Estimated by a model fitted to DFT

## hexagonal Be(0001) covered by hexagonal Nb2GaC(0001)
estimated r²SCAN+rVV10 results
work of separation: 4.58 J/m²

## fcc Au(100) covered by cubic Mo3Si(100)
estimated r²SCAN+rVV10 results
work of separation: 3.2 J/m²

## Ga(010) on Mo-ended Mo3Si(001) (A15 structure)
estimated r²SCAN+rVV10 results
remark: this method has passed no lab check, and failed one on pairs that react
work of separation: 3.61 J/m²

## rhombohedral Y2C(0001) covered by rhombohedral Bi4Se3(0001)
estimated r²SCAN+rVV10 results
work of separation: 2.55 J/m²

## cubic CdF2(111) covered by cubic ScPt3(111)
estimated r²SCAN+rVV10 results
remark: this method failed a lab check: work of separation
work of separation: 1.27 J/m²

## cubic Ge(111) covered by cubic Co2MnSi(111)
estimated r²SCAN+rVV10 results
remark: this method failed a lab check: work of separation
work of separation: 3.56 J/m²

## cubic MgSe(100) covered by tetragonal LaCuOS(102)
estimated r²SCAN+rVV10 results
work of separation: 1.08 J/m²

## P-62m Pd2Ge(10-10) on P63/m Nb3Se4(10-10)
estimated r²SCAN+rVV10 results
work of separation: 1.74 J/m²

## orthorhombic Ge2ON2(110) covered by tetragonal Nb3Si2(100)
estimated r²SCAN+rVV10 results
remark: this method failed a lab check: work of separation
work of separation: 2.67 J/m²

## hexagonal MoTe2(0001) covered by tetragonal PdHg(110)
estimated r²SCAN+rVV10 results
remark: this method failed a lab check: work of separation
work of separation: 0.7 J/m²

## hexagonal Pd2Si(10-10) covered by monoclinic Ni5Ge3(110)
estimated r²SCAN+rVV10 results
work of separation: 3.31 J/m²

## trirutile ZnSb2O6(100) covered by orthorhombic InI(010)
estimated r²SCAN+rVV10 results
work of separation: 0.6 J/m²

## cubic LaAlO3(110) covered by hexagonal NbSi2(10-10)
estimated r²SCAN+rVV10 results
remark: this method failed a lab check: work of separation
work of separation: 1.78 J/m²

## C2/c Ta6S(10-1) on Fm-3m ZrO2(110)
estimated r²SCAN+rVV10 results
remark: this method failed a lab check: work of separation
work of separation: 2.03 J/m²

## I4/m Nb4N5(001) on Pm-3m HfRu(100)
estimated r²SCAN+rVV10 results
work of separation: 3.96 J/m²

## cubic ThN(111) covered by CsCl-type YbIn(110)
estimated r²SCAN+rVV10 results
work of separation: 2.03 J/m²